Estimates, from a fitted model

# ML-estimated total thermal conductivity [W/(m K)]; ML-estimated Debye temperature [K]; ML-estimated enthalpy of formation from the elements [eV/atom]; ML-estimated bulk modulus [GPa]
Ba3CuRhO6: 1.5, 300, -2.13, 100
AlS2: 4.7, 391, -1.06, 45.5
NaNdAs4PtO14: 2.3, 345, -1.73, 63
Ca2.2Er1.8Sb3: 1.8, 236, -1.17, 52
Bi2Yb2Lu2Si6O21: 3.5, 444, -3.13, 136
Mg1.26Tm0.001Mo0.739O4: 3.7, 417, -2.41, 62
YbZn2Bi2: 1.9, 164, -0.41, 46.0
LaRbTi2O6: 2.1, 478, -3.33, 122
Cu0.75Ag0.2Al0.1In0.9Te2: 1.6, 189, -0.34, 42.0
TlP6Pd3F37: 1.5, 208, -2.49, 13.5
K3GaAs2 (P21/c): 1.2, 195, -0.59, 20.3
SrMg(SiO3)2 (C2/c): 4.4, 591, -3.33, 105
Pr0.8La0.2O6: 1.2, 257, -1.21, 33.3
P2Sr2Zn: 2.1, 314, -1.04, 52
Sb1.03As1.97S2: 1.2, 224, -0.19, 32.6
Nd3Tm5O12: 3.1, 394, -3.86, 152